Values estimated by a neural network for materials that may not exist.

Zr4SbPdPt2 (P4mm) was studied in ML-r2SCAN meta-GGA, where its Poisson's ratio ν equals 0.36.